{"compound": "orthorhombic PbCl2(100)/post-perovskite CaPtO3(110) heterojunction", "method": "ML-r2SCAN+rVV10 with HSE06 band edges", "VBO (PbCl2 relative to CaPtO3) [eV]": -1.07}
{"compound": "R-3m KTbS2(0001) on P-4m2 AlInAs2(100) [zincblende (110)]", "method": "ML-r2SCAN+rVV10 with HSE06 band edges", "remark": "4f levels left out", "VBO (KTbS2 relative to AlInAs2) [eV]": 0.97}
{"compound": "tetragonal SrMoO4(001)/rhombohedral Ga2O3(0001) heterojunction", "method": "ML-r2SCAN+rVV10 with HSE06 band edges", "VBO (SrMoO4 relative to Ga2O3) [eV]": -0.96}
{"compound": "R-3 NiTiO3(10-11) on P-4m2 HgCdTe2(001) [zincblende (100)]", "method": "ML-r2SCAN+rVV10 with HSE06 band edges", "VBO (NiTiO3 relative to HgCdTe2) [eV]": -2.25}
{"compound": "cubic In2O3(100)/Sr4Sb2O(001) (I4/mmm) heterojunction", "method": "ML-r2SCAN+rVV10 with HSE06 band edges", "VBO (In2O3 relative to Sr4Sb2O) [eV]": -3.15}
{"compound": "half-Heusler TaRuSb(110)/Gd2Nb2O7(110) (Fd-3m) heterojunction", "method": "ML-r2SCAN+rVV10 with HSE06 band edges", "remark": "4f levels left out", "VBO (TaRuSb relative to Gd2Nb2O7) [eV]": 0.75}
{"compound": "lorándite TlAsS2(001)/zinc-blende ZnTe(110) heterojunction", "method": "ML-r2SCAN+rVV10 with HSE06 band edges", "VBO (TlAsS2 relative to ZnTe) [eV]": -0.78}
{"compound": "tetragonal Cu2HgGeS4(103)/orthorhombic RbO(011) heterojunction", "method": "ML-r2SCAN+rVV10 with HSE06 band edges", "VBO (Cu2HgGeS4 relative to RbO) [eV]": -0.13}